* Ga4Bi4Se3S9 (P21/c), at T = 300 K: ML-r2SCAN+rVV10 lattice thermal conductivity κ_pure of isotopically pure material 0.91 W m⁻¹ K⁻¹
* Ba3NF3 (P21/m), C substitutional on N (CN): ML-DD-RSH-CAM (remark: further charges may be stable) (-1/0) level relative to the valence band maximum 2.60 eV
* In0.97Ta0.03OxNy glass (N/(N+O) = 0.2): ML-r2SCAN meta-GGA (remark: a learned potential made the glass) static dielectric constant 18.3
* Ti5P2Se4 bilayer: ML-r2SCAN+rVV10 (remark: this method failed a lab check) interfacial work of separation 0.389 J m⁻²
* As49Ba29P5Te17 glass: ML-r2SCAN with HSE06's shift (remark: a learned potential made the glass; this method failed a lab check) predicted optical band gap (Tauc) 1.40 eV
* Si0.85Al0.09Ta0.06O1.985 glass: an ML model of a learned potential ρ 2.50 g/cm^3
* MgHf2O5 (magnesium hafnium oxide) (Cmcm), Te substitutional on O (TeO): ML-r2SCAN with HSE06 band edges (remark: further charges may be stable) (-1/0) level relative to the valence band maximum 5.14 eV
* PdCrS2 (palladium chromium sulfide) (P63/mmc), neutral vacancy on the Pd sublattice (VPd), Pd-rich limit: ML-r2SCAN+rVV10 ΔEf 0.97 eV
* BeTe(110)–LaB6 interface: ML-r2SCAN meta-GGA interface energy 1.06 J m⁻²
* Hf2TiB4N (R-3m): ML-r2SCAN meta-GGA plasma frequency ωp 4.80 eV
* La0.66Al0.18B0.16O1.5 glass: ML-r2SCAN+rVV10 (remark: a learned potential made the glass) ρ 5.45 g/cm^3
* MgRh2Si2 (magnesium rhodium silicide) (I4/mmm): ML-r2SCAN meta-GGA predicted energy gap 0.00 eV
* Si0.95Sr0.05OxNy glass (N/(N+O) = 0.33): ML-r2SCAN meta-GGA (remark: a learned potential made the glass) predicted gap with tail states 3.53 eV
* C12H24Cl2N4NiO18Ca2 (P-1): ML-r2SCAN+U+rVV10 effective mass of electrons 16.6 mₑ
* film of Mo(110) on YF3(010) (β-YF3 type): ML-r2SCAN+rVV10 (remark: this method failed a lab check) ideal work of separation (W_sep) 0.61 J m⁻²
* PbSiGe2Te4 (R3m): ML-r2SCAN+rVV10 (remark: without LO-TO splitting) highest Γ-point phonon frequency 223 cm⁻¹
* film of Nb(110) on MoB2(01−12) (rhombohedral MoB2 type): ML-r2SCAN+rVV10 (remark: this method failed a lab check) ideal work of separation (W_sep) 4.52 J m⁻²
* In4NbS3 (indium niobium sulfide) (I4/mmm): ML-r2SCAN+rVV10 bulk modulus K 60 GPa
* SrAgSb (strontium silver antimonide) (P63/mmc), (10-12) surface plane, from the bulk band edges: ML-HSE06 hybrid DFT VBM depth below vacuum 3.30 eV
* ruthenium diselenide (Fd-3m): ML-r2SCAN meta-GGA shear elastic modulus 51 GPa
* Rb2Sm2CdHgS6 (P-4): ML-r2SCAN meta-GGA E_form -1.55 eV per atom
* Fe on GaSb(110): ML-r2SCAN with HSE06 band edges (remark: this method failed a lab check) Schottky barrier Φn 0.28 eV
* film of Cd(0001) on SiO2(111) (α-cristobalite structure): ML-r2SCAN+rVV10 with HSE06 band edges Schottky barrier Φn 4.55 eV
* KZr4N5 (potassium zirconium nitride) (R-3m): ML-r2SCAN meta-GGA plasma frequency ωp 3.72 eV
* c-BN(110)–HfRh3 interface: ML-r2SCAN meta-GGA interface energy 3.55 J m⁻²
* PtTe–ML InSe interface: ML-r2SCAN+rVV10 ideal work of separation (unrelaxed) 0.31 J m⁻²
* orthorhombic LaAsTe(001)/rhombohedral Al2O3(0001) heterojunction: ML-r2SCAN+rVV10 with HSE06 band edges valence-band edge of the film above that of the substrate 4.28 eV
* BaMgTe2O7 (Ama2): ML-r2SCAN meta-GGA static relative permittivity 13.1
* AgI3O8 (Amm2): ML-HSE06 hybrid DFT E_form -0.16 eV per atom
* ScNiFe2Ga4 intermetallic (R-3m): ML-r2SCAN meta-GGA predicted energy gap 0.00 eV
* monolayer PtTe2 on Pd(100): ML-r2SCAN+rVV10 with HSE06 band edges (remark: this method failed a lab check) Schottky barrier Φn 1.01 eV
* SiPdZn3 (Cmcm), Zn and Pd on each other's sites, charge: 0: ML-r2SCAN meta-GGA site-exchange energy for two neighboring atoms 0.54 eV